ML-r2SCAN predicts that triclinic Y2PtSi6 [P1] has an unscreened Drude plasma energy of 2.88 eV.